Machine-learning estimates, not calculations

surrogate r2SCAN predicts that mobile interstitial N with charge -3 in HfO2 (monoclinic) has a migration barrier of 2.32 eV.

ML-predicted r2SCAN predicts that vacancy-assisted Fe on Ta sites (with V_Ta) in rock-salt TaC has a hopping barrier for long-range diffusion of 4.51 eV.

ML-predicted HSE06 gives substitutional Be on the Al site immediately neighbouring Fe at a site normally held by Al in α-Al2O3 (remark: shallow levels aren't counted) a ε(+1/0) above the valence band maximum of 1.04 eV.

ML-HSE06 predicts that migration of interstitial Bi in InP (F-43m) (zinc-blende, charge +3) has a migration barrier of 1.51 eV.